These calculated values have been blurred a little, so none is exact.

In the approximate HSE06 description of Ge on (001)-oriented Si0.25Ge0.75 with C occupying Ge or Si lattice sites at the interface (1.59×10¹⁴ per cm²) (remark: the alloy is an ordered stand-in), the dopant energy on the Ge sublattice deep inside Si0.25Ge0.75, relative to the primary interface site is about 0.05 eV.
When P replacing As at the interface between In0.5Al0.5As and the In0.5Ga0.5As(001) substrate (1.44×10¹⁴ per cm²) is treated with approximate r2SCAN, the dopant energy when replacing arsenic in the seventh atomic layer on the In0.5Ga0.5As side, referenced to the principal interface site is 0.1 eV.
The approximate HSE06 number for the solute energy relative to the main interface site (substituted for P, second atomic layer on the InP side) of substitutional S on the As or P site at the In0.5Al0.5As/InP(001) heterointerface (1.43×10¹⁴ per cm²) is 0.0 eV.
Going by approximate r2SCAN, the energy difference (Ga site in the 3rd atomic plane of GaAs minus main interface site) for substitutional B on the Al or Ga site at the Al0.25Ga0.75As/GaAs(001) heterointerface (1.56×10¹⁴ per cm²) should be about 0.01 eV.
The approximate HSE06 result for the ΔE vs. main interface site (Si site, Si interior) of Tl in place of Ge or Si at the interface of Ge on Si(001) (1.69×10¹⁴ per cm²) is 0.5 eV.
The table lists the approximate r2SCAN relative energy for As-site substitution in the fourth GaAs atomic layer (main interface site = 0) for Te replacing As at the interface between Al0.25Ga0.75As and the GaAs(001) substrate (1.56×10¹⁴ per cm²) as about 0.00 eV.
The value we adopt for the approximate HSE06 ΔE vs. main interface site (Si site, Si0.5Ge0.5 atomic layer 1) of Mg replacing Ge or Si at the interface between Si0.5Ge0.5 and the Si(111) substrate (1.95×10¹⁴ per cm²) (remark: the alloy is an ordered stand-in) is 0.06 eV.
The approximate HSE06 number for the E_rel (substitutional, Si atomic layer 2, main interface site = 0) of P_Ge or P_Si at the Ge/Si(001) interface (1.69×10¹⁴ per cm²) is about 0.0 eV.
Question: For B in place of Ga or In at the interface of In0.25Ga0.75N on GaN(0001) (2.85×10¹⁴ per cm²), what is the ΔE vs. main interface site (Ga site, GaN atomic layer 1) in approximate r2SCAN? Answer: about 0.55 eV.
The approximate HSE06 prediction for the dopant energy on the As sublattice deep inside In0.25Ga0.75As, relative to the primary interface site of P replacing As at the interface between In0.25Ga0.75As and the GaAs(001) substrate (1.56×10¹⁴ per cm²) is -0.03 eV.
For the E_rel (substitutional, Si atomic layer 2, main interface site = 0) of Sb in place of Ge or Si at the interface of Si0.5Ge0.5 on Si(110) (1.19×10¹⁴ per cm²) (remark: the alloy is an ordered stand-in), approximate r2SCAN yields 0.02 eV.
According to approximate r2SCAN, the substitutional impurity energy in the seventh atomic plane of silicon, referenced to the principal interface site for Ge in place of Si at the interface of GaP on Si(001) (1.69×10¹⁴ per cm²) equals about 0.02 eV.
Using approximate HSE06, we find that the solute energy relative to the main interface site (substituted for P, second atomic layer on the InP side) for Sb in place of As or P at the interface of In0.5Al0.5As on InP(001) (1.43×10¹⁴ per cm²) is about 0.01 eV.
If you need the energy of an interstitial in bulk Si0.5Ge0.5 relative to the main interface site for interfacial O_i in Si0.5Ge0.5/Si(111) (1.95×10¹⁴ per cm²) (remark: the alloy is an ordered stand-in), approximate HSE06 gives 0.0 eV.
Result for S replacing Ge or Si at the interface between Si0.75Ge0.25 and the Si(001) substrate (1.69×10¹⁴ per cm²) (remark: the alloy is an ordered stand-in), approximate r2SCAN level, relative energy (Si site in the 3rd Si atomic layer vs. main interface site): -0.02 eV.
For a system consisting of Se replacing N at the interface between AlN and the GaN(0001) substrate (2.85×10¹⁴ per cm²), the approximate HSE06 solute energy relative to the main interface site (substituted for N, second atomic layer on the GaN side) is about 0.03 eV.
